Estimated by a model fitted to DFT

formula	method	remark	result
Ta3Al2C(100) [P4_132] on red lead (100) [Pbam]	estimated r2SCAN+rVV10	this method failed a lab check: work of separation	interface separation energy 3.9 J/m^2
lanthanum oxide (01-11) [P-3m1] on PbTi3O7(101) [P2_1/m]	estimated r2SCAN+rVV10	-	interface separation energy 1.2 J/m^2
tantalum disilicide (10-10) [P6_422] on LiPb(10-11) [R-3m]	estimated r2SCAN+rVV10	-	interface separation energy 1.9 J/m^2
LaZn(110) [Pm-3m] on KAgO(110) [I4/mmm]	estimated r2SCAN+rVV10	this method failed a lab check: work of separation	interface separation energy 1.6 J/m^2
Pm-3n V3Sb(110) on R-3m KYS2(10-14)	estimated r2SCAN+rVV10	this method failed a lab check: work of separation	interface separation energy 1.7 J/m^2
Hf2Te(100) [C2/m] on zinc metatitanate (10-14) [R-3]	estimated r2SCAN+rVV10	this method failed a lab check: work of separation	interface separation energy 1.7 J/m^2
AuZn(110) [Pm-3m] on copper indium oxide (01-12) [R-3m]	estimated r2SCAN+rVV10	this method failed a lab check: work of separation	interface separation energy 1.2 J/m^2
cobalt monosilicide (110) [P2_13] on gold(I) bromide (001) [P4_2/ncm]	estimated r2SCAN+rVV10	this method failed a lab check: work of separation	interface separation energy 0.4 J/m^2
iridium(111)/tungsten disilicide (110) (molybdenum disilicide type) stack	estimated r2SCAN+rVV10	this method has passed no lab check, and failed one on pairs that react	work of interfacial separation per unit area 4.8 J/m^2
Cmcm AgCuS(001) on C2/c BiO2(111)	estimated r2SCAN+rVV10	-	interface separation energy 1.5 J/m^2
iridium(111)/C-terminated Ti3AlC(001) (antiperovskite type) stack	estimated r2SCAN+rVV10	this method has passed no lab check, and failed one on pairs that react	work of interfacial separation per unit area 4.6 J/m^2
Ta4AlC3(0001) [P6_3/mmc] on NbPd3(001) [I4/mmm]	estimated r2SCAN+rVV10	-	interface separation energy 5.2 J/m^2
cobalt(100) [Fm-3m] on YIr2(100) [Fd-3m]	estimated r2SCAN+rVV10	-	interface separation energy 3.5 J/m^2
iron(110)/magnesium carbonate (10−14) (calcite type) stack	estimated r2SCAN+rVV10	this method failed a lab check: a work of adhesion's change between two substrates	work of interfacial separation per unit area 0.6 J/m^2
AlTi4N3(0001) [P6_3/mmc] on HfSiS(001) [P4/nmm]	estimated r2SCAN+rVV10	-	interface separation energy 3 J/m^2
Pd3Sn(111) [Pm-3m] on Ba2Nb5O9(001) [P4/mmm]	estimated r2SCAN+rVV10	-	interface separation energy 1.4 J/m^2
YMg(100) [Pm-3m] on calcium titanate (010) [Pnma]	estimated r2SCAN+rVV10	this method failed a lab check: work of separation	interface separation energy 3.6 J/m^2
MnPd(001) [P4/mmm] on scandium trialuminide (110) [Pm-3m]	estimated r2SCAN+rVV10	-	interface separation energy 3.4 J/m^2
rubidium selenide (110) [Fm-3m] on antimony selenide (100) [Pnma]	estimated r2SCAN+rVV10	-	interface separation energy 0.4 J/m^2
Sb2Te(0001) [P-3m1] on Ta3S2(010) [Aem2]	estimated r2SCAN+rVV10	-	interface separation energy 0.3 J/m^2
Pm-3n V3Sn(100) on Pnma SrRuO3(010)	estimated r2SCAN+rVV10	-	interface separation energy 4.4 J/m^2
palladium(001)/molybdenum diboride (10−14) (rhombohedral molybdenum diboride type) stack	estimated r2SCAN+rVV10	this method has passed no lab check, and failed one on pairs that react	work of interfacial separation per unit area 4 J/m^2
Rh(111) on ReB2(11−20) (rhenium diboride structure)	estimated r2SCAN+rVV10	this method has passed no lab check, and failed one on pairs that react	work of interfacial separation per unit area 5.2 J/m^2
Pt2B(0001) [P6_3/mmc] on tungsten disilicide (101) [I4/mmm]	estimated r2SCAN+rVV10	-	interface separation energy 3.9 J/m^2